1. TiC/3C-SiC(001) contact: ML-r2SCAN with HSE06 band edges (remark: this method failed a lab check) Ec − EF at the interface 0.01 eV
2. LaZn4 on AlGaN2(10-10): ML-r2SCAN with HSE06 band edges (remark: this method failed a lab check) Ec − EF at the interface 1.86 eV
3. ZrIr2/c-BN(110) contact: ML-r2SCAN with HSE06 band edges (remark: this method failed a lab check) Ec − EF at the interface 2.91 eV
4. TiAl3/InGaP2(110) contact: ML-r2SCAN with HSE06 band edges (remark: this method failed a lab check) Ec − EF at the interface 0.67 eV
5. ScCu2Ga/Si(001) contact: ML-r2SCAN with HSE06 band edges (remark: this method failed a lab check) Ec − EF at the interface 0.12 eV
6. ScPt3/H-terminated diamond(111) contact: ML-r2SCAN with HSE06 band edges (remark: this method failed a lab check) Ec − EF at the interface 4.68 eV
7. LaZn4/GaN(10-10) contact: ML-r2SCAN with HSE06 band edges (remark: this method failed a lab check) Ec − EF at the interface 1.00 eV
8. TiPt8/GaSb(001) contact: ML-r2SCAN with HSE06 band edges (remark: this method failed a lab check) Ec − EF at the interface 0.46 eV
9. Ni4B3/GaAs(001) contact: ML-r2SCAN with HSE06 band edges (remark: this method failed a lab check) Ec − EF at the interface 0.64 eV
10. WB2/4H-SiC(000-1) contact: ML-r2SCAN with HSE06 band edges (remark: this method failed a lab check) Ec − EF at the interface 0.58 eV
11. EuSi2/Si(111) contact, with Be segregation: ML-r2SCAN with HSE06 band edges (remark: this method failed a lab check) Ec − EF at the interface 0.57 eV
12. PtZn on c-BN(110): ML-r2SCAN with HSE06 band edges (remark: this method failed a lab check) Ec − EF at the interface 2.63 eV
13. AuIn2 on In2AsP(110): ML-r2SCAN with HSE06 band edges (remark: this method failed a lab check) Ec − EF at the interface 0.05 eV
14. ZrTe3/Si(001) contact, with Li segregation: ML-r2SCAN with HSE06 band edges (remark: this method failed a lab check) Ec − EF at the interface 0.28 eV
15. TiRe/diamond(111) contact: ML-r2SCAN with HSE06 band edges (remark: this method failed a lab check) Ec − EF at the interface 4.17 eV
16. CaPb3/SiGe(001) contact: ML-r2SCAN with HSE06 band edges (remark: this method failed a lab check) Ec − EF at the interface 0.46 eV
17. AuCu3/InGaAs2(001) contact: ML-r2SCAN with HSE06 band edges (remark: this method failed a lab check) Ec − EF at the interface 0.02 eV
18. VPt on Si(001), with segregated Mg: ML-r2SCAN with HSE06 band edges (remark: this method failed a lab check) Ec − EF at the interface 0.58 eV
19. Cr2AlC/Ge(111) contact: ML-r2SCAN with HSE06 band edges (remark: this method failed a lab check) Ec − EF at the interface 0.55 eV
20. InBi/diamond(110) contact: ML-r2SCAN with HSE06 band edges (remark: this method failed a lab check) Ec − EF at the interface 4.09 eV
21. MoSi2/ZnO(10-10) contact: ML-r2SCAN with HSE06 band edges (remark: this method failed a lab check) Ec − EF at the interface -0.12 eV
22. PtIn2/O-terminated diamond(111) contact: ML-r2SCAN with HSE06 band edges (remark: this method failed a lab check) Ec − EF at the interface 4.25 eV
23. Ta5Si3/α-Ga2O3(0001) contact: ML-r2SCAN with HSE06 band edges (remark: this method failed a lab check) Ec − EF at the interface 0.51 eV
24. YIr2/SiGe(110) contact: ML-r2SCAN with HSE06 band edges (remark: this method failed a lab check) Ec − EF at the interface 0.65 eV
25. Rh3Se8 on O-terminated diamond(110): ML-r2SCAN with HSE06 band edges (remark: this method failed a lab check) Ec − EF at the interface 3.28 eV
26. MgRh on β-Ga2O3(010): ML-r2SCAN with HSE06 band edges (remark: this method failed a lab check) Ec − EF at the interface 0.41 eV
27. ZrAg/O-terminated diamond(110) contact: ML-r2SCAN with HSE06 band edges (remark: this method failed a lab check) Ec − EF at the interface 3.41 eV
28. Ru2Si/Ge(001) contact: ML-r2SCAN with HSE06 band edges (remark: this method failed a lab check) Ec − EF at the interface 0.62 eV
29. TiGa3/Si(111) contact, with Hf segregation: ML-r2SCAN with HSE06 band edges (remark: this method failed a lab check) Ec − EF at the interface 0.38 eV
30. Ir2Si on AlGaSb2(110): ML-r2SCAN with HSE06 band edges (remark: this method failed a lab check) Ec − EF at the interface 0.41 eV
31. ZrSi on ZnO(10-10): ML-r2SCAN with HSE06 band edges (remark: this method failed a lab check) Ec − EF at the interface -0.19 eV
32. Pt3Sn/Si(111) contact: ML-r2SCAN with HSE06 band edges (remark: this method failed a lab check) Ec − EF at the interface 0.69 eV